Q: What does ML-r2SCAN+rVV10 give for amorphous W0.45Te0.29Pb0.26O2.19 (remark: a learned potential made the glass)?
A: The formation energy per atom (E_form) is -1.9 eV per atom.

Task: estimate the ML-r2SCAN+rVV10 result for amorphous Al8Ge69Sb23 (remark: a learned potential made the glass).
Answer: formation energy per atom (E_form) 0.1 eV per atom

Task: estimate the ML-r2SCAN+rVV10 result for amorphous Al0.71P0.19La0.1O1.69 (remark: a learned potential made the glass).
Answer: formation energy per atom (E_form) -3.1 eV per atom

Q: What does ML-r2SCAN+rVV10 give for amorphous SiTaBOxNy (Si:Ta:B = 72:20:8, O:N = 55:45) (remark: a learned potential made the glass)?
A: The formation energy per atom (E_form) is -2.0 eV per atom.